Approximate values from a learned model for materials that may not exist:

We ran ML-LDA on V_{In}^0 in indium(II) oxide (space group P6_3/mmc) (In-rich) and found that its E_form is 4.92 eV.

When V_{Pt}^0 in Ga-Pt compound GaPt2 (space group P-3m1) (Pt-rich) is calculated with ML-r2SCAN+rVV10, the E_form is 0.85 eV.

We ran ML-r2SCAN on V_{Ga}^0 in Sr-Mn-Ga-Au compound Sr3MnGa6Au7 (space group C2/m) (Ga-rich) and found that its E_form is 0.95 eV.

When a neutral Na vacancy in Na3GdN2 (space group Ibam) (Na-rich) is calculated with ML-r2SCAN, the E_form is 1.14 eV.

When a neutral Zn vacancy in ZnIn4P4Te (space group R3m) (Zn-rich) is calculated with ML-r2SCAN, the E_form is 2.14 eV.

We ran ML-r2SCAN on V_{Sn}^0 in Y-Mg-Sn compound Y6Mg5Sn (space group Cmmm) (Sn-rich) and found that its E_form is 3.23 eV.

When V_{P}^0 in yttrium iridium phosphide YIrP (space group P2_13) (P-rich) is calculated with ML-r2SCAN, the E_form is 3.77 eV.

When V_{Se}^0 in Hf3O2ScSe2 (space group P3m1) (Se-rich) is calculated with ML-r2SCAN, the E_form is 3.60 eV.